Surrogate-model predictions for real and hypothetical materials (not first-principles results).

crystal & symmetry & theory & static permittivity \\
\hline
Li10MnO6 & Pnma & ML-r²SCAN+U and HSE06 & 9.7 \\
Rb$_2$OHBr & P2$_1$/m, monoclinic & ML-r²SCAN and r²SCAN+rVV10 & 5.59 \\
VWCa$_2$O$_6$ & P2$_1$/c, monoclinic & ML-r²SCAN+U and HSE06 & 21.0 \\
Rb$_2$Te$_2$O$_7$ & P2$_1$/c, monoclinic & ML-r²SCANh & 9.6 \\
Ti$_2$SiO$_5$ & Fddd, orthorhombic & ML-PBEsol+U & 12.0 \\
AlAsO4 & P21 & ML-r²SCAN & 4.08 \\
CdCaSeS & R3m, rhombohedral & ML-r²SCAN and r²SCAN+rVV10 & 9.2 \\
In3AlP4 & I-42m & ML-r²SCAN & 11.7 \\
In$_3$Sb$_5$O$_{12}$ & I$\bar{4}$3m, cubic & ML-r²SCAN & 23.5 \\
Ca3V2O8 & P1 & ML-r²SCAN+rVV10 & 12.3 \\
AlMnSr$_2$Se$_5$ & P1, triclinic & ML-r²SCAN & 16.7 \\
V$_2$NpLi$_3$Se$_6$ & P$\bar{1}$, triclinic & ML-r²SCAN+rVV10 & 20.4 \\
Al2Cr2NiH2O10 & I4/mmm & ML-r²SCAN+U, with HSE06's ε∞ & 11.8 \\
BaCdGeTe4 & Ama2 & ML-r²SCAN and r²SCAN+rVV10 & 11.3 \\
ZrZnCu$_2$Te$_4$ & I$\bar{4}$2m, tetragonal & ML-HSE06+D3 & 11.0 \\
CuSrLiO$_2$ & I4/mmm, tetragonal & ML-r²SCAN & 12.3 \\
AgMnF4·H2O & Pnma & ML-r²SCAN+U and HSE06 & 7.0 \\
Rb2GeSe3 & P-1 & ML-r²SCAN and r²SCAN+rVV10 & 7.0 \\
AlLaAs$_2$ & I$\bar{4}$2d, tetragonal & ML-r²SCANh & 23.8 \\
Sn$_3$Ca$_4$O$_{10}$ & I4/mmm, tetragonal & ML-r²SCAN & 31.5 \\
ThSe$_3$ & Cmcm, orthorhombic & ML-r²SCAN and r²SCAN+rVV10 & 13.6 \\
PbNiO3 & P21/m & ML-r²SCAN & 16.1 \\
Y$_{12}$SiS$_{20}$ & I23, cubic & ML-HSE06 & 18.5 \\
GdCoO3 & P63cm & ML-r²SCAN+U, with HSE06's ε∞ & 13.7 \\